Estimated by a model fitted to DFT

Task: estimate the ML-r²SCAN+rVV10 result for Pnma Pt3Ge2(101) on Pnma Ni2Si(100).
Answer: work of interfacial separation 3.01 J/m²

Task: estimate the ML-r²SCAN+rVV10 result for Pnma PtSi(101) on P42/mnm RuO2(100).
Answer: work of interfacial separation 2.03 J/m²

Task: estimate the ML-r²SCAN+rVV10 result for P63/mmc Lu(10-11) on P-3m1 Pr2O3(0001) (remark: this method failed a lab check: work of separation).
Answer: work of interfacial separation 1.9 J/m²

Task: estimate the ML-r²SCAN+rVV10 result for P21/m Nb2Se3(10-1) on I4/mmm La2O2Te(101) (remark: this method failed a lab check: work of separation).
Answer: work of interfacial separation 0.57 J/m²

Task: estimate the ML-r²SCAN+rVV10 result for Pnna GeAsSe(001) on Cmcm Ca3VN3(100).
Answer: work of interfacial separation 0.59 J/m²

Q: What does ML-r²SCAN+rVV10 give for Fm-3m YH2(111) on Fd-3m YNi2(111)?
A: The work of interfacial separation is 1.97 J/m².

Task: estimate the ML-r²SCAN+rVV10 result for I4/mmm Sr4As2O(001) on I41/a HfGeO4(001).
Answer: work of interfacial separation 0.89 J/m²

Task: estimate the ML-r²SCAN+rVV10 result for orthorhombic Te2SO7(010) with a cubic RbF(100) overlayer.
Answer: work of interfacial separation 0.13 J/m²